Approximate values from a learned model (not calculations):

Calculations on the (111) surface of Zr26TiO54 (Fm-3m) with ML-r2SCAN+rVV10 yield a surface energy γ of 1.30 J m⁻².
Calculations on the (0 1 1) face of orthorhombic Ru8Ti (No. 63) with ML-r2SCAN+rVV10 yield a surface energy γ of 3.15 J m⁻².